HfCd6O8 (Fm-3m, #225) by ML-r2SCAN meta-GGA -> enthalpy of formation -1.71 eV per atom
URb4O5 (I4, #79) by ML-r2SCAN+U -> enthalpy of formation -2.39 eV per atom
Co2VO7P (Cm, #8) by ML-r2SCAN+U -> enthalpy of formation -2.06 eV per atom
CuPt2Ge2 (P-3m1, #164) by ML-r2SCAN meta-GGA -> enthalpy of formation -0.26 eV per atom